{"compound": "orthorhombic Tl4CsCl5", "space_group": "Immm, orthorhombic", "method": "ML-r2SCAN+rVV10", "CBM effective mass [m₀]": 0.55}
{"compound": "trigonal Nb3SI3Cl4", "space_group": "P3m1, trigonal", "method": "ML-r2SCAN+rVV10", "CBM effective mass [m₀]": 3.0}
{"compound": "Cs5IBr4", "space_group": "I4/mmm", "method": "ML-r2SCAN+rVV10", "CBM effective mass [m₀]": 0.39}
{"compound": "Ba2Pb2As2O", "space_group": "R-3m", "method": "ML-DFT-r2SCAN", "CBM effective mass [m₀]": 0.233}